Ni6Cu2Co3Be11 (R32) | ML-DFT (r2SCAN) | resistivity at 300 K: 10.1 μΩ cm
TaInCdO5 (C2/c), V_In, growth conditions most conducive to defect formation | ML-r2SCAN with HSE06 band edges (remark: further charges may be stable) | formation energy with Fermi level in mid gap: 3.70 eV
Cd3Be4Te7 (C2), (110) surface | ML-DFT (r2SCAN) | surface energy: 0.32 J/m²
Cd3Se2S (Cc), Li_Cd | ML-hybrid DFT (HSE06) (remark: further charges may be stable) | transition level above valence band (+1/0): 0.01 eV
Sn12Ni31 (P321) | ML-DFT-PBEsol | shear modulus: 62 GPa
Sn2NaSb2 (R3m), (10-11) slab | ML-r2SCAN+rVV10 | surface energy: 0.51 J/m²
a-Pr0.8Ti0.2O1.6 gate dielectric on GaN | ML-r2SCAN with hybrid band edges (remark: a learned potential made the glass; this method failed a lab check; 4f levels left out) | electron barrier: 1.64 eV
ZnS0.875Se0.125/Al0.5625Ga0.4375As heterostructure on Zn0.4375Mg0.5625S(110) | ML-HSE06 + spin-orbit coupling (remark: this method failed a lab check) | hole barrier from the first layer into the second: -1.35 eV